Rough figures, taken from calculations and perturbed at random

Crystal & Symmetry & System & Theory & Pair binding energy (Lu_Hf(+1) + Ti_Hf(+1) → Lu_Hf–Ti_Hf(+2)) [eV] \\
\hline
monoclinic HfO2 & P21/c & Lu on Hf's site next to Ti on Hf's site & approximate HSE06 & 0.24 \\